According to ML-r2SCAN meta-GGA, Pt3Zn9Ti12O4 (#12) has a vl of 5.81 km/s.

At the ML-r2SCAN meta-GGA level, Ru3VZn2 (#127) shows a vl of 5.90 km/s.

According to ML-r²SCAN+rVV10, Zn2V3Ba5Fr3Se16 (#2) has a vl of 2.74 km/s.

At the ML-r2SCAN meta-GGA level, Ca2ScGa3Ge2Pt2 (#115) shows a vl of 4.33 km/s.

At the ML-r2SCAN meta-GGA level, HfZrAl2PtAu (I41/amd) shows a vl of 4.85 km/s.

According to ML-r²SCAN+rVV10, BiLiO2 (#11) has a vl of 3.28 km/s.

According to ML-r2SCAN meta-GGA, BaMg2 (#225) has a vl of 3.65 km/s.

At the ML-r2SCAN meta-GGA level, Zn3Si3BPt6W2 (#11) shows a vl of 4.60 km/s.

At the ML-r2SCAN meta-GGA level, Ga2Al3Ti3La3Si4 (#119) shows a vl of 5.89 km/s.

At the ML-r2SCAN meta-GGA level, Sr3Ta6Ti4O26 (P-62m) shows a vl of 6.00 km/s.

According to ML-r2SCAN meta-GGA, Ga6Mg5Sr (#65) has a vl of 4.31 km/s.

At the ML-r2SCAN meta-GGA level, In4Zr3 (#148) shows a vl of 4.23 km/s.